Estimated by a model fitted to DFT

## Pm-3m NiAl(111) on Pnma NiGe(101)
ML-estimated r²SCAN+rVV10 results
work of separation: 3.33 J/m²

## Al5C3N (0001)/ilmenite-type CaSnO3 (0001) stack
ML-estimated r²SCAN+rVV10 results
work of separation: 1.1 J/m²

## BaNiO3 (10-10)/La4Ti3O12 (0001) stack
ML-estimated r²SCAN+rVV10 results
work of separation: 1.01 J/m²

## Co (0001) on MnP-structured NiGe (111)
ML-estimated r²SCAN+rVV10 results
remark: this method has passed no lab check, and failed one on pairs that react
work of separation: 3.4 J/m²

## R3m NiS(02-21) on Pm-3m BaSnO3(110)
ML-estimated r²SCAN+rVV10 results
remark: this method failed a lab check: work of separation
work of separation: 1.22 J/m²

## Fm-3m ScSb(100) on P63/mmc MgMoN2(10-12)
ML-estimated r²SCAN+rVV10 results
remark: this method failed a lab check: work of separation
work of separation: 1.5 J/m²

## Ni3N (0001)/Ru (0001) stack
ML-estimated r²SCAN+rVV10 results
work of separation: 5.31 J/m²

## LuRh2 (111)/TaB2 (0001) stack
ML-estimated r²SCAN+rVV10 results
work of separation: 5.59 J/m²

## Pm-3m TmMg(100) on Pm-3m MgPd(100)
ML-estimated r²SCAN+rVV10 results
work of separation: 3.29 J/m²

## Fm-3m Ir(111) on R-3m Ti5Al2C3(0001)
ML-estimated r²SCAN+rVV10 results
work of separation: 6.22 J/m²

## ScRh3 (110)/Na2S (110) stack
ML-estimated r²SCAN+rVV10 results
remark: this method failed a lab check: work of separation
work of separation: 1.26 J/m²

## tetragonal MoO2 (101)/PrCd (110) stack
ML-estimated r²SCAN+rVV10 results
work of separation: 2.55 J/m²

## TaO2 (101)/Sb2AsS2 (20-1) stack
ML-estimated r²SCAN+rVV10 results
remark: this method failed a lab check: work of separation
work of separation: 0.69 J/m²

## Cu3Ge (001)/CuInO2 (11-20) stack
ML-estimated r²SCAN+rVV10 results
remark: this method failed a lab check: work of separation
work of separation: 1.36 J/m²

## Ca (001) on fluorite-structured ThO2 (110)
ML-estimated r²SCAN+rVV10 results
remark: this method failed a lab check: a work of adhesion's change between two substrates
work of separation: 0.83 J/m²

## LaZn (110)/LuMg (111) stack
ML-estimated r²SCAN+rVV10 results
work of separation: 1.87 J/m²

## Fm-3m CaO(100) on R-3 Ba2BiSbO6(11-20)
ML-estimated r²SCAN+rVV10 results
work of separation: 0.82 J/m²

## TbAsO4 (100)/LiCoO2 (0001) stack
ML-estimated r²SCAN+rVV10 results
work of separation: 0.89 J/m²

## Pmmn Cu3Ge(001) on I4/mmm TiH2(101)
ML-estimated r²SCAN+rVV10 results
work of separation: 1.98 J/m²

## W(110) on WO3(−101) (monoclinic tungsten trioxide structure)
ML-estimated r²SCAN+rVV10 results
remark: this method failed a lab check: a work of adhesion's change between two substrates
work of separation: 1.37 J/m²

## Ga (010) on Si-terminated X1 oxyorthosilicate-structured La2SiO5 (010)
ML-estimated r²SCAN+rVV10 results
remark: this method failed a lab check: a work of adhesion's change between two substrates
work of separation: 0.79 J/m²

## TiRu (100)/LiO (10-12) stack
ML-estimated r²SCAN+rVV10 results
remark: this method failed a lab check: work of separation
work of separation: 8.23 J/m²

## HfB12 (110)/Nb5Si3 (110) stack
ML-estimated r²SCAN+rVV10 results
work of separation: 4.62 J/m²

## Hf2Te (001)/MgPd (110) stack
ML-estimated r²SCAN+rVV10 results
work of separation: 1.45 J/m²